Estimated by a model fitted to DFT

| Crystal | Symmetry | Case | Theory | Remark | Result |
|---|---|---|---|---|---|
| monoclinic ZrO2 | P21/c | Al on Zr's site next to Te on O's site | estimated hybrid DFT (HSE06) | shallow levels aren't counted | (+1/-1) defect level above the top of the valence band 2.29 eV |
| corundum (aluminum oxide) | - | manganese-calcium pair (Mn<sub>i</sub>–Ca<sub>Al</sub>) | ML-hybrid DFT (HSE06) | shallow levels aren't counted | (+3/+2) defect level above the top of the valence band 0.96 eV |
| monoclinic hafnia | P2<sub>1</sub>/c | tellurium-indium pair (Te<sub>O</sub>–In<sub>Hf</sub>) | surrogate hybrid DFT (HSE06) | shallow levels aren't counted | (+7/+5) defect level below the bottom of the conduction band 5.23 eV |
| cubic SiC (silicon carbide) | F-43m | diffusion of carbon-site arsenic via carbon vacancies, 3C, q=+2 | ML-estimated DFT (r2SCAN) | - | migration barrier 5.37 eV |
| low quartz (silicon dioxide) | - | vacancy-beryllium pair (Va<sub>Si</sub>–Be<sub>Si</sub>) | ML-predicted hybrid DFT (HSE06) | - | binding energy for (Be<sub>Si</sub>–Va<sub>Si</sub>)′′ from Be<sub>Si</sub>′′ + Va<sub>Si</sub><sup>×</sup> (energy released on pairing) 1.24 eV |
| Si (silicon) | - | lithium-fluorine pair (Li<sub>i</sub>–F<sub>Si</sub>) | surrogate hybrid DFT (HSE06) | shallow levels aren't counted | (+2/+1) defect level above the top of the valence band 0.32 eV |
| InGaZnO4 | P2/m | Sb on Zn's site next to a vacancy of In, an ordered alloy | estimated hybrid DFT (HSE06) | - | binding energy for neutral defects (energy released on pairing) 6 eV |
| bixbyite In2O3 | Ia-3 | B on In's site next to P on In's site | ML-hybrid DFT (HSE06) | shallow levels aren't counted | (+2/0) defect level above the top of the valence band 2.58 eV |